Estimated by a model fitted to DFT

Cd (10-10)/Cs2HgO2 (110) stack
functional: estimated r2SCAN+rVV10
remark: this method failed a lab check: work of separation
ideal work of separation (W_sep): 0.5 J m⁻²

Pm-3m Ti3AlN(110) on C2/m TaSb2(001)
functional: estimated r2SCAN+rVV10
ideal work of separation (W_sep): 3.6 J m⁻²

CuAl2 (110)/PbSe (110) stack
functional: estimated r2SCAN+rVV10
remark: this method failed a lab check: work of separation
ideal work of separation (W_sep): 1 J m⁻²

HfRu (110)/ErMg (110) stack
functional: estimated r2SCAN+rVV10
ideal work of separation (W_sep): 3.2 J m⁻²

R3m NiS(11-20) on I4/mcm TiSb2(110)
functional: estimated r2SCAN+rVV10
ideal work of separation (W_sep): 1.8 J m⁻²

K3OI (100)/Sb2Te3 (0001) stack
functional: estimated r2SCAN+rVV10
ideal work of separation (W_sep): 0.6 J m⁻²

Nb5Te4 (110)/IrGe (011) stack
functional: estimated r2SCAN+rVV10
ideal work of separation (W_sep): 1.2 J m⁻²

hexagonal CdSe (10-10)/KSmS2 (0001) stack
functional: estimated r2SCAN+rVV10
ideal work of separation (W_sep): 0.3 J m⁻²

Pd4Se (001)/Ti2AlN (0001) stack
functional: estimated r2SCAN+rVV10
ideal work of separation (W_sep): 5.2 J m⁻²

HfMo2 (100)/TbN (100) stack
functional: estimated r2SCAN+rVV10
remark: this method failed a lab check: work of separation
ideal work of separation (W_sep): 3.1 J m⁻²

Nb (110)/CsCuO (110) stack
functional: estimated r2SCAN+rVV10
remark: this method failed a lab check: work of separation
ideal work of separation (W_sep): 0.4 J m⁻²

Pm-3m LaPd3(110) on P3121 IrGe4(10-11)
functional: estimated r2SCAN+rVV10
ideal work of separation (W_sep): 2.9 J m⁻²

MgGeAs2 (110)/AlO2H (100) stack
functional: estimated r2SCAN+rVV10
ideal work of separation (W_sep): 0.5 J m⁻²

V3Ge (111)/Hf (10-11) stack
functional: estimated r2SCAN+rVV10
ideal work of separation (W_sep): 4.1 J m⁻²

F-43m CuI(110) on Pnma LaYO3(100)
functional: estimated r2SCAN+rVV10
ideal work of separation (W_sep): 0.9 J m⁻²

FeCo (110)/AlGaN2 (100) [wurtzite (11-20)] stack
functional: estimated r2SCAN+rVV10
remark: this method failed a lab check: work of separation
ideal work of separation (W_sep): 2.2 J m⁻²

ScGe (010)/Ti (10-11) stack
functional: estimated r2SCAN+rVV10
ideal work of separation (W_sep): 2.9 J m⁻²

Hf (10-11)/MgAu (100) stack
functional: estimated r2SCAN+rVV10
ideal work of separation (W_sep): 3.4 J m⁻²

Pm-3m Ti3InN(100) on Imma BaAg2(011)
functional: estimated r2SCAN+rVV10
ideal work of separation (W_sep): 1.3 J m⁻²

SrMg2Sb2 (10-11)/KLaTe2 (01-12) stack
functional: estimated r2SCAN+rVV10
ideal work of separation (W_sep): 0.4 J m⁻²

TeO3 (01-12)/Cr2O3 (01-12) stack
functional: estimated r2SCAN+rVV10
ideal work of separation (W_sep): 2.1 J m⁻²

Nb (100)/Sr4P2O (101) stack
functional: estimated r2SCAN+rVV10
remark: this method failed a lab check: work of separation
ideal work of separation (W_sep): 1.5 J m⁻²

SmRh (111)/Cu3Al (001) stack
functional: estimated r2SCAN+rVV10
ideal work of separation (W_sep): 3.3 J m⁻²

MoN (10-10)/Co2FeAl (100) stack
functional: estimated r2SCAN+rVV10
ideal work of separation (W_sep): 4.3 J m⁻²

Pm-3m YMg(100) on P-4m2 InGaP2(100) [zincblende (110)]
functional: estimated r2SCAN+rVV10
remark: this method failed a lab check: work of separation
ideal work of separation (W_sep): 2.4 J m⁻²

Ru (10-11)/Mo5Ge3 (110) stack
functional: estimated r2SCAN+rVV10
ideal work of separation (W_sep): 5.2 J m⁻²

Pbam Ti9Se2(010) on P-421m AgYTe2(001)
functional: estimated r2SCAN+rVV10
remark: this method failed a lab check: work of separation
ideal work of separation (W_sep): 1 J m⁻²

Os (10-10)/ScGe (111) stack
functional: estimated r2SCAN+rVV10
ideal work of separation (W_sep): 3.7 J m⁻²

orthorhombic perovskite BaTiO3 (100)/KBr (100) stack
functional: estimated r2SCAN+rVV10
ideal work of separation (W_sep): 0.5 J m⁻²

MoB2 (01-12)/Nb3Ge (110) stack
functional: estimated r2SCAN+rVV10
ideal work of separation (W_sep): 4.7 J m⁻²

Cu3Ge (001)/Ti3B4 (001) stack
functional: estimated r2SCAN+rVV10
ideal work of separation (W_sep): 3.2 J m⁻²

RbTbS2 (10-14)/TiNiSn (110) stack
functional: estimated r2SCAN+rVV10
ideal work of separation (W_sep): 1.3 J m⁻²